Estimates, from a fitted model

# ML-estimated c lattice parameter [Å]; ML-estimated linear thermal expansion coefficient [10⁻⁶/K]; ML-estimated Debye temperature [K]
Bi2GdO4F (space group P4/mmm) is 8.4, 12, 294
LaIr5As (space group R-3) is 9.6, 7.0, 224
K2ScTi2O6F (space group P42/mnm) is 8.7, 12, 493
Ta1.8Ni0.96Rh0.24Ge0.05P0.95 (space group I-4) is 5.2, 9, 347
SmSn3Ni5 (space group P63/m) is 6.5, 13, 298
TiCoGe (space group P63/mmc) is 4.99, 11, 429
Y6Bi2Co (space group P-62m) is 4.20, 13, 223
FeSiAs (space group P4/nmm) is 6.2, 11, 482
CaTa2S2 (space group I4/mmm) is 14.1, 11, 277
AgLaO2 (space group R-3m) is 19.2, 4.5, 250
Ni1.1Co0.9ScSbO6 (space group R3) is 14.6, 9, 536
Ba3Sb2SeO9 (space group P-3c1) is 16.1, 14, 329
In0.94Cd0.06 (space group I4/mmm) is 6.6, 29, 121
ScSF (space group P4/nmm) is 9.7, 11, 461
LaSi3Pd5 (space group P63/m) is 4.95, 13, 290
Rb2Cd(SeS3)2 (space group R-3m) is 12.3, 26, 186
GaH9C3 (space group P42/n) is 5.7, 30, 277
Nb0.96Ru0.04O2 (space group I41/a) is 6.8, 4.5, 574
Pr2Ge5Ir3 (space group P4/mnc) is 6.2, 11, 279
Ce0.9La0.1Ru2Si2 (space group I4/mmm) is 10.9, 10, 337
Na2Li18Si17 (space group P31m) is 8.7, 22, 498
Er2Cu2Ge (space group P42/mnm) is 4.73, 14, 293
Cr2GaS (space group P63/mmc) is 11.3, 14, 394
SmPd2S3 (space group R-3m) is 9.7, 11, 262